Throughout this document, values are a machine-learned model's estimates of what the named functional would produce, not calculations or measurements. Some random noise has been added.

In the ML-DFT-r2SCAN description of an extra vanadium atom between lattice sites at an interface site in the AuAl2/Si (001) stack (remark: an idealized interface), the dopant segregation energy (positive if the dopant prefers the semiconductor interior to every interface site) is -2.0 eV.
As for interstitial Mo located at the SiGe (001)/Ta2Si boundary (remark: an idealized interface), the dopant segregation energy (best interface site relative to the semiconductor interior, negative if the interface is preferred) with ML-DFT-r2SCAN comes out at -2.77 eV.
For one Li atom in an interstitial position at the interface that SiGe (110) forms with TiSi2 (remark: an idealized interface), the ML-DFT-r2SCAN segregation energy per atom (most stable interface position minus a position inside the semiconductor) is about -1.0 eV.
In ML-DFT-r2SCAN, the segregation energy associated with W at an interstitial site at the SiGe (001) face beneath a layer of Ti2In5 (relaxed from COD 7222709) (remark: an idealized interface) is -2.0 eV.
With ML-DFT-r2SCAN, the segregation energy (minimum dopant energy over interface sites minus its energy within the semiconductor) for Sn on the Ge sublattice sitting between the VSn2 (relaxed from COD 1528218) film and the Ge (111) surface (remark: an idealized interface) is 0.20 eV.
The short answer is that the ML-DFT-r2SCAN segregation energy (negative when the best interface site is more stable than a site inside the semiconductor) for the Zn_Si substitutional defect at the interface that SiGe (110) forms with ErZn12 (remark: an idealized interface) is about -1.2 eV.
ML-DFT-r2SCAN | NbAu2 on Si (001) with an extra Co atom between lattice sites at the interface (remark: an idealized interface) | interface segregation energy (lowest-energy interface site minus semiconductor bulk site) | -0.99 eV
The best-site segregation energy (interface minus semiconductor interior) for a single B atom replacing Ge at the interface of a-Ho0.7Si0.3O1.41N0.16 on Ge (001) (remark: an idealized interface; a learned potential made the glass), according to ML-DFT-r2SCAN, is -2.3 eV.
